Neural-network predictions for materials that may not exist.

| formula | space group | system | method | remark | result |
|---|---|---|---|---|---|
| V12ZnAl3 | Pmmm | (001) surface plane | ML-r²SCAN | - | oxygen adsorption energy calculated with the r²SCAN functional -3.03 eV |
| copper containing dissolved antimony at 450 kelvin | - | - | ML-r²SCAN | - | free energy of grain boundary segregation -0.75 eV |
| CoAs2Zn6 | Cmmm | - | ML-r²SCAN | - | predicted band gap 0.00 eV |
| amorphous Si22Se52S26 | - | - | ML-r²SCAN | a learned potential made the glass | zero-frequency dielectric constant 5.57 |
| Sc2Pt/Si(001) Schottky junction, with Ag segregated at the interface | - | - | ML-r²SCAN | - | interface energy E_int 0.24 J/m^2 |
| MgCoF4 | P2_1/c | (001) surface plane, from the bulk band edges | ML-r2SCAN+U | - | ionization energy 7.37 eV |
| Na9MnCo15SiO33 | C2221 | - | ML-r2SCAN+U, with HSE06's ε∞ | - | total (electronic + ionic) dielectric constant 9.3 |
| Ag2HgGeTe2S2 | C2 | V on Ge's site | ML-DD-RSH-CAM | further charges may be stable | E(0/−) - E_VBM 0.51 eV |
| TbHP4O12 | P2_1/c | (10-2) surface plane | ML-r²SCAN | - | surface energy 0.54 J/m^2 |
| orthorhombic Gd3NbO7(100) with a tetragonal SnO2(110) overlayer | - | - | ML-r2SCAN+rVV10 | this method failed a lab check | work of separation 1.86 J/m^2 |
| Li3Cu2Sb2 | P-4m2 | - | ML-r²SCAN | - | plasma frequency ω_p 4.67 eV |
| HfSiO4 on a Ge substrate | - | - | ML-r2SCAN with hybrid band edges | a learned potential made the glass; this method failed a lab check | E_c(HfSiO4) - E_c(Ge) 3.48 eV |
| MgIn2SeS3 | P4_1 | (100) surface plane | ML-r2SCAN+rVV10 | - | ionization energy 6.31 eV |
| ZnInAsSe | R3m | Li at the Zn position | an ML model of the study of a defect (r2SCAN+rVV10, against HSE06's band edges, with one trapped carrier's self-interaction removed) | further charges may be stable | defect formation energy E_f (E_F at midgap, most favorable chemical potentials) 0.28 eV |
| a-As16Sb15Se69 (at.%) | - | - | ML-r2SCAN+D3 | a learned potential made the glass | energy of formation -0.04 eV/atom |
| ordered Ca2Zr0.75Ti0.25O4 | Cccm | - | ML-r²SCAN | - | hole mass 3.3 mₑ |